Estimates for ideal, clean interfaces

compound	theory	remark	separation work [J/m²]
film of tetragonal Ti₅Si₄(001) on tetragonal AcOCl(001)	estimated r2SCAN+rVV10	this method failed a lab check: work of separation	0.59
Fm-3m Cu(100) on Pm-3m YMg(100)	estimated r2SCAN+rVV10	-	2.63
film of cubic Ti₃AlN(100) on hexagonal Be(101̄1)	estimated r2SCAN+rVV10	-	2.92
film of cubic Na₂O(111) on trigonal BaMg₂P₂(0001)	estimated r2SCAN+rVV10	-	0.73
film of cubic Be₂C(111) on monoclinic ScTaO₄(010)	estimated r2SCAN+rVV10	-	1.11
film of hexagonal CuS(0001) on tetragonal BiOF(001)	estimated r2SCAN+rVV10	this method failed a lab check: work of separation	0.58
film of TaN(101̄0) (P6̄2m) on orthorhombic FeAs₂(001)	estimated r2SCAN+rVV10	this method failed a lab check: work of separation	3.46
P-3m1 MgI2(0001) on P-421m BaSe3(101)	estimated r2SCAN+rVV10	-	0.22